Surrogate-model predictions

Zr$_5$Si$_3$(0001)/NaErS$_2$(0001) interface; ML-estimated r2SCAN+rVV10 (remark: this method failed a lab check: work of separation); work of separation W$_{sep}$: 1.5 J m⁻²
P63/mmc La(0001) on Pnma ZrGe(110); ML-estimated r2SCAN+rVV10; work of separation W$_{sep}$: 2.25 J m⁻²
Cu(111)/Al-ended Ti$_3$AlC$_2$(0001) (312 MAX type) stack; ML-estimated r2SCAN+rVV10 (remark: this method has passed no lab check, and failed one on pairs that react); work of separation W$_{sep}$: 3.21 J m⁻²
VIr$_3$(111)/Sb$_2$TeSe$_2$(0001) interface; ML-estimated r2SCAN+rVV10 (remark: this method failed a lab check: work of separation); work of separation W$_{sep}$: 1.5 J m⁻²
NiSi$_2$(111)/Zn(0001) interface; ML-estimated r2SCAN+rVV10; work of separation W$_{sep}$: 1.5 J m⁻²
Nb$_3$Se$_4$(11$\bar{2}$0)/GeS(100) interface; ML-estimated r2SCAN+rVV10 (remark: this method failed a lab check: work of separation); work of separation W$_{sep}$: 0.37 J m⁻²
Nb$_2$B$_3$(010)/Mg(10$\bar{1}$1) interface; ML-estimated r2SCAN+rVV10; work of separation W$_{sep}$: 2.72 J m⁻²
Ti$_2$N(210)/TbMg(100) interface; ML-estimated r2SCAN+rVV10; work of separation W$_{sep}$: 2.81 J m⁻²
t-HfO$_2$(101)/Na$_3$OCl(110) interface; ML-estimated r2SCAN+rVV10; work of separation W$_{sep}$: 0.54 J m⁻²
NiSi$_2$(110)/YNbO$_4$(010) interface; ML-estimated r2SCAN+rVV10 (remark: this method failed a lab check: work of separation); work of separation W$_{sep}$: 0.39 J m⁻²
LuMg(100)/GaAs(100) interface; ML-estimated r2SCAN+rVV10 (remark: this method failed a lab check: work of separation); work of separation W$_{sep}$: 3.38 J m⁻²
Al(001)/Al-ended Nb$_2$AlC(0001) (211 MAX type) stack; ML-estimated r2SCAN+rVV10 (remark: this method has passed no lab check, and failed one on pairs that react); work of separation W$_{sep}$: 2.55 J m⁻²
Pm-3m LaPd3(100) on P63/mmc Na3As(0001); ML-estimated r2SCAN+rVV10 (remark: this method failed a lab check: work of separation); work of separation W$_{sep}$: 1.43 J m⁻²
P63/mmc PtSn(10-10) on I41/a CaWO4(101); ML-estimated r2SCAN+rVV10 (remark: this method failed a lab check: work of separation); work of separation W$_{sep}$: 0.53 J m⁻²
HoN(100)/PtS(101) interface; ML-estimated r2SCAN+rVV10; work of separation W$_{sep}$: 1.81 J m⁻²
Mo$_3$Al$_2$C(110)/ThTe(100) interface; ML-estimated r2SCAN+rVV10; work of separation W$_{sep}$: 4.09 J m⁻²
Ba(110) on TaN(11−20) (ε-TaN structure); ML-estimated r2SCAN+rVV10 (remark: this method has passed no lab check, and failed one on pairs that react); work of separation W$_{sep}$: 1.99 J m⁻²
InTaO$_4$(110)/TiPtGe(110) interface; ML-estimated r2SCAN+rVV10; work of separation W$_{sep}$: 2.11 J m⁻²
Fd-3m SrPd2(111) on Ccce AuSn4(010); ML-estimated r2SCAN+rVV10; work of separation W$_{sep}$: 1.96 J m⁻²
Pnma LaYO3(100) on R-3m KErS2(10-14); ML-estimated r2SCAN+rVV10; work of separation W$_{sep}$: 0.94 J m⁻²
Ru(10$\bar{1}$1)/InBi(001) interface; ML-estimated r2SCAN+rVV10; work of separation W$_{sep}$: 2.51 J m⁻²
PrMg$_2$(111)/RuAl(110) interface; ML-estimated r2SCAN+rVV10; work of separation W$_{sep}$: 3.15 J m⁻²
Ta$_5$B$_6$(010)/NaInSe$_2$(11$\bar{2}$0) interface; ML-estimated r2SCAN+rVV10 (remark: this method failed a lab check: work of separation); work of separation W$_{sep}$: 1.49 J m⁻²
R-3c AlF3(01-12) on R-3m B(01-12); ML-estimated r2SCAN+rVV10; work of separation W$_{sep}$: 1.91 J m⁻²